compound & theory & remark & result \\
\hline
GaAs$_{0.6875}$Sb$_{0.3125}$/In$_{0.5}$Al$_{0.5}$As$_{0.0625}$P$_{0.9375}$ heterojunction grown on GaAs(001) & ML-HSE06 with spin–orbit coupling & this method failed a lab check & electron barrier from the first layer into the second 0.09 eV \\
Pnma PtSi(101) on R-3m Bi2Te2Se(0001) & ML-r2SCAN+rVV10 & this method failed a lab check & work of separation 0.72 J/m² \\